Surrogate-model predictions for materials that may not exist.

Task: estimate the ML-r²SCAN result for a neutral missing lanthanum atom in In₄PdLa (Cmcm, #63) (La-rich).
Answer: defect formation enthalpy ΔHf 3.0 eV

Q: What does ML-r²SCAN give for a neutral missing strontium atom in Ga₂Sr₄O₇ (P2₁/c, #14) (Sr-rich)?
A: The defect formation enthalpy ΔHf is 8.5 eV.

Q: What does ML-r²SCAN give for a neutral O vacancy in NaSc2PO2 (Pna21) (O-rich)?
A: The defect formation enthalpy ΔHf is 6.7 eV.

Q: What does ML-r2SCAN+rVV10 give for a neutral missing platinum atom in PtLaSb₂ (P4/nmm, #129) (Pt-rich)?
A: The defect formation enthalpy ΔHf is 0.9 eV.

Task: estimate the ML-r²SCAN result for a neutral missing ruthenium atom in RuLaGe₂ (Cmcm, #63) (Ru-rich).
Answer: defect formation enthalpy ΔHf 1.3 eV

Q: What does ML-r²SCAN give for a neutral missing nitrogen atom in V₁₂CN₃ (C2/m, #12) (N-rich)?
A: The defect formation enthalpy ΔHf is 3.8 eV.

Task: estimate the ML-r²SCAN result for a neutral missing nitrogen atom in Pt₆Nb₂Ta₁₂YN₁₃ (C2/c, #15) (N-rich).
Answer: defect formation enthalpy ΔHf 1.7 eV

Task: estimate the ML-r²SCAN result for a neutral Ga vacancy in Ba5ZnGa2 (I4/mcm) (Ga-rich).
Answer: defect formation enthalpy ΔHf 1.0 eV

Task: estimate the ML-r²SCAN result for a neutral missing tellurium atom in InCuGeTe₄ (I4̄, #82) (Te-rich).
Answer: defect formation enthalpy ΔHf 1.6 eV

Q: What does ML-r²SCAN give for a neutral missing fluorine atom in sodium lutetium fluoride (C2/m, #12) (F-rich)?
A: The defect formation enthalpy ΔHf is 6.7 eV.

Q: What does ML-r²SCAN give for a neutral N vacancy in Zn3AsN (Pm-3m) (N-rich)?
A: The defect formation enthalpy ΔHf is 0.9 eV.

Task: estimate the ML-r²SCAN result for a neutral missing sulfur atom in Sr₄SiS₂ (Cmcm, #63) (S-rich).
Answer: defect formation enthalpy ΔHf 5.1 eV

Q: What does ML-r2SCAN+rVV10 give for a neutral missing selenium atom in Ag₃Pr₂CsSe₅ (Cmcm, #63) (Se-rich)?
A: The defect formation enthalpy ΔHf is 2.5 eV.

Q: What does ML-r²SCAN give for a neutral missing oxygen atom in PtPdBaO₆ (P312, #149) (O-rich)?
A: The defect formation enthalpy ΔHf is 1.2 eV.

Q: What does ML-r²SCAN give for a neutral missing oxygen atom in gallium phosphate (P3₁21, #152) (O-rich)?
A: The defect formation enthalpy ΔHf is 4.4 eV.

Task: estimate the ML-r2SCAN+rVV10 result for a neutral missing sulfur atom in Pb₈Mg₃CaS₁₂ (C2/m, #12) (S-rich).
Answer: defect formation enthalpy ΔHf 2.9 eV

Task: estimate the ML-r²SCAN result for a neutral Mn vacancy in La3MnSi5 (Imma) (Mn-rich).
Answer: defect formation enthalpy ΔHf 0.6 eV

Q: What does ML-r2SCAN+rVV10 give for a neutral Ra vacancy in RaNiS2 (Cmcm) (Ra-rich)?
A: The defect formation enthalpy ΔHf is 5.9 eV.

Q: What does ML-r2SCAN+rVV10 give for a neutral missing selenium atom in AlCdPSe (R3m, #160) (Se-rich)?
A: The defect formation enthalpy ΔHf is 2.5 eV.

Task: estimate the ML-r2SCAN+rVV10 result for a neutral missing magnesium atom in magnesium scandium sulfide (Pbam, #55) (Mg-rich).
Answer: defect formation enthalpy ΔHf 5.5 eV

Q: What does ML-r²SCAN give for a neutral Nb vacancy in Ti5Nb2Pt (I4/mmm) (Nb-rich)?
A: The defect formation enthalpy ΔHf is 2.1 eV.

Task: estimate the ML-r²SCAN result for a neutral missing niobium atom in Ir₂VNbCa (I4̄m2, #119) (Nb-rich).
Answer: defect formation enthalpy ΔHf 2.8 eV

Task: estimate the ML-r2SCAN+U result for a neutral missing oxygen atom in Mo₃Zr₅O₂₀ (P1, #1) (O-rich).
Answer: defect formation enthalpy ΔHf 1.1 eV

Q: What does ML-r2SCAN+U give for a neutral missing vanadium atom in V₂I₂ClF (Imm2, #44) (V-rich)?
A: The defect formation enthalpy ΔHf is 1.8 eV.

Q: What does ML-r²SCAN give for a neutral As vacancy in Ca2CdAs2 (Cmc21) (As-rich)?
A: The defect formation enthalpy ΔHf is 3.2 eV.

Q: What does ML-r²SCAN give for a neutral missing arsenic atom in Nb₃As₄ (P6₃/m, #176) (As-rich)?
A: The defect formation enthalpy ΔHf is 2.7 eV.

Task: estimate the ML-r²SCAN result for a neutral missing copper atom in AgCu₄Nd (F4̄3m, #216) (Cu-rich).
Answer: defect formation enthalpy ΔHf 0.9 eV

Task: estimate the ML-r²SCAN result for a neutral N vacancy in Sn4CN (P4/mmm) (N-rich).
Answer: defect formation enthalpy ΔHf 0.8 eV

Q: What does ML-r²SCAN give for a neutral missing gallium atom in Sn₂GaGe₂ (I4₁/amd, #141) (Ga-rich)?
A: The defect formation enthalpy ΔHf is 1.5 eV.

Q: What does ML-r²SCAN give for a neutral Sn vacancy in MnRh6Sn (P4/mmm) (Sn-rich)?
A: The defect formation enthalpy ΔHf is 3.2 eV.

Task: estimate the ML-r2SCAN+rVV10 result for a neutral missing selenium atom in SnAlSe (R3̄m, #166) (Se-rich).
Answer: defect formation enthalpy ΔHf 3.7 eV

Task: estimate the ML-r²SCAN result for a neutral Ba vacancy in Ba2Sr13 (P-1) (Ba-rich).
Answer: defect formation enthalpy ΔHf 0.9 eV